ML-r2SCAN gives Hf and Mn on each other's sites in Mn2HfSe4 (P4122) (charge: 0) an energy to exchange two nearby atoms of 0.32 eV. ML-r2SCAN gives BaBeAsH (P4/nmm) a static permittivity of 15.2. ML-r2SCAN predicts that Y8Ta5Ga15Co12 (P6_3mc) has a plasma frequency of 1.36 eV. ML-r2SCAN gives CdIrO4 (I4_1md) an estimated band gap of 0.00 eV.